Surrogate-model predictions

## I-42d CuAlTe2(001) with a Pnma PtSi(100) overlayer
ML-estimated r²SCAN+rVV10 results
remark: this method failed a lab check: work of separation
work of separation (WoS): 1.5 J/m²

## P41212 SiO2(001) with a Fm-3m ZrN(100) overlayer
ML-estimated r²SCAN+rVV10 results
remark: this method failed a lab check: work of separation
work of separation (WoS): 1.97 J/m²

## P6/mmm VB2(10-11) with an I41/amd YSi2(001) overlayer
ML-estimated r²SCAN+rVV10 results
work of separation (WoS): 2.49 J/m²

## P-6m2 MoP(10-10) on I-42d CuGaS2(101)
ML-estimated r²SCAN+rVV10 results
remark: this method failed a lab check: work of separation
work of separation (WoS): 0.95 J/m²

## Amm2 BaTiO3(010) with a Pm-3n V3Sn(110) overlayer
ML-estimated r²SCAN+rVV10 results
remark: this method failed a lab check: work of separation
work of separation (WoS): 2.47 J/m²

## Fm-3m K2Pt(111) with a P42/mnm TiO2(101) overlayer
ML-estimated r²SCAN+rVV10 results
work of separation (WoS): 0.62 J/m²

## Fm-3m PbSe(110) with a F-43m GaN(110) overlayer
ML-estimated r²SCAN+rVV10 results
work of separation (WoS): 1.21 J/m²

## R-3c InF3(01-12) with a P63/mmc Nb4AlC3(0001) overlayer
ML-estimated r²SCAN+rVV10 results
remark: this method failed a lab check: work of separation
work of separation (WoS): 2.17 J/m²

## I4/mcm V5Si3(110) on P6/mmm NbAu2(10-10)
ML-estimated r²SCAN+rVV10 results
work of separation (WoS): 4.56 J/m²

## C2/m TaAs2(20-1) on Pm-3m NdCd(100)
ML-estimated r²SCAN+rVV10 results
work of separation (WoS): 2.82 J/m²

## Pm-3m YMg(111) with a Fm-3m Pt(100) overlayer
ML-estimated r²SCAN+rVV10 results
work of separation (WoS): 4.55 J/m²

## F-43m LiAlSi(110) with a Pbcn W2C(101) overlayer
ML-estimated r²SCAN+rVV10 results
remark: this method failed a lab check: work of separation
work of separation (WoS): 3.09 J/m²

## P2/c LuTaO4(010) with a P6222 NbGe2(10-10) overlayer
ML-estimated r²SCAN+rVV10 results
remark: this method failed a lab check: work of separation
work of separation (WoS): 1.06 J/m²

## C2/m BaBiO3(111) on F-43m CdSe(110)
ML-estimated r²SCAN+rVV10 results
work of separation (WoS): 0.83 J/m²

## Pm-3m PdCu3(100) on P42/nmc ZrO2(101)
ML-estimated r²SCAN+rVV10 results
remark: this method failed a lab check: work of separation
work of separation (WoS): 1.2 J/m²

## Pm-3m HfRu(100) on P6/mmm YCu5(0001)
ML-estimated r²SCAN+rVV10 results
work of separation (WoS): 3.91 J/m²

## ilmenite-type ZnTiO3(0001)/Fe(110) interface
ML-estimated r²SCAN+rVV10 results
remark: this method failed a lab check: a work of adhesion's change between two substrates
interfacial cleavage energy: 1.38 J/m²

## Pnma MoO3(100) with a P-3m1 Ni2In3(0001) overlayer
ML-estimated r²SCAN+rVV10 results
remark: this method failed a lab check: work of separation
work of separation (WoS): 0.84 J/m²

## I4/mmm Pt2Si(112) with a P63/mmc La(0001) overlayer
ML-estimated r²SCAN+rVV10 results
work of separation (WoS): 3.77 J/m²

## Fm-3m NbN(100) with an Imma BaAg2(011) overlayer
ML-estimated r²SCAN+rVV10 results
work of separation (WoS): 1.09 J/m²

## C2/m As2Te3(100) with an I4/mmm TiH2(112) overlayer
ML-estimated r²SCAN+rVV10 results
remark: this method failed a lab check: work of separation
work of separation (WoS): 0.7 J/m²

## Fd-3m YIr2(100) on Fm-3m Au(110)
ML-estimated r²SCAN+rVV10 results
work of separation (WoS): 3.51 J/m²

## Pbca ZnAs(010) with a P6/mmm YGa2(10-11) overlayer
ML-estimated r²SCAN+rVV10 results
remark: this method failed a lab check: work of separation
work of separation (WoS): 1.52 J/m²

## Fm-3m Rb2SnCl6(111) with a Fm-3m Cs2SnCl6(111) overlayer
ML-estimated r²SCAN+rVV10 results
work of separation (WoS): 0.34 J/m²

## I4/mmm Y2BiO2(103) with a P-6m2 NbN(10-10) overlayer
ML-estimated r²SCAN+rVV10 results
work of separation (WoS): 1.37 J/m²

## scheelite-type LiYF4(112)/Ni(111) interface
ML-estimated r²SCAN+rVV10 results
remark: this method failed a lab check: a work of adhesion's change between two substrates
interfacial cleavage energy: 0.59 J/m²

## Fm-3m TiN(100) with a Pm-3m YbHg(100) overlayer
ML-estimated r²SCAN+rVV10 results
work of separation (WoS): 1.48 J/m²

## P-3m1 CaMg2Bi2(0001) with a Pm-3m RuAl(111) overlayer
ML-estimated r²SCAN+rVV10 results
remark: this method failed a lab check: work of separation
work of separation (WoS): 2.77 J/m²

## Fm-3m Au(110) with a Cmcm FeAl6(111) overlayer
ML-estimated r²SCAN+rVV10 results
work of separation (WoS): 2.86 J/m²

## Fm-3m Pd(110) with a Cmcm VB(111) overlayer
ML-estimated r²SCAN+rVV10 results
work of separation (WoS): 4.2 J/m²

## Pm-3m HfIr3(100) with a Fm-3m TaC(100) overlayer
ML-estimated r²SCAN+rVV10 results
work of separation (WoS): 3.98 J/m²

## Pnma PtGe(011) with a P-6m2 LiPd(10-10) overlayer
ML-estimated r²SCAN+rVV10 results
work of separation (WoS): 2.5 J/m²